Estimated by a model fitted to DFT

When tetragonal Ti5Se4(100) grown on orthorhombic Ca2Sn(100) is calculated with surrogate r2SCAN+rVV10 (remark: this method failed a lab check: work of separation), the interfacial work of separation is 1.06 J/m2.